# Machine-learning estimates for real and hypothetical materials (not calculations)

Calculations on LaSi in contact with BP (110) with ML-r²SCAN yield an areal energy density of the interface of 0.37 J/m2.
With ML-r²SCAN, we obtain for WC in contact with ZnSe (110) an areal energy density of the interface of 2.62 J/m2.
With ML-r²SCAN, we obtain for VSi2 on H-terminated diamond(111) an areal energy density of the interface of 1.22 J/m2.
Calculations on Ni₃Si in contact with diamond (110) with ML-r²SCAN yield an areal energy density of the interface of 4.02 J/m2.
With ML-r²SCAN, we obtain for FeCo₂Si in contact with 6H-SiC (0001) an areal energy density of the interface of 3.04 J/m2.
With ML-r²SCAN, we obtain for ZrZn in contact with CdSe (0001̄) an areal energy density of the interface of -0.44 J/m2.
Calculations on LuSi in contact with GaSb (001) with ML-r²SCAN yield an areal energy density of the interface of 0.39 J/m2.
With ML-r²SCAN, we obtain for YC₂ in contact with GaSb (110) an areal energy density of the interface of -0.13 J/m2.
Calculations on MoRh₃ in contact with GaAs (110) with ML-r²SCAN yield an areal energy density of the interface of 0.69 J/m2.
With ML-r²SCAN, we obtain for Ti₃Pt in contact with diamond (111) an areal energy density of the interface of 2.55 J/m2.
With ML-r²SCAN, we obtain for Ta₂Ni in contact with GaAs (001) an areal energy density of the interface of 0.78 J/m2.
Calculations on PtPb₄ in contact with AlAs (110) with ML-r²SCAN yield an areal energy density of the interface of 0.78 J/m2.
Calculations on ScPt₃ in contact with InP (110) with ML-r²SCAN yield an areal energy density of the interface of 0.41 J/m2.
With ML-r²SCAN, we obtain for LaGa₂ in contact with AlGaAs₂ (001) an areal energy density of the interface of 0.04 J/m2.
With ML-r²SCAN, we obtain for CuS₂ in contact with Ga₂AsP (110) an areal energy density of the interface of 0.07 J/m2.
With ML-r²SCAN, we obtain for PdPb2 on ZnTe(110) an areal energy density of the interface of 0.47 J/m2.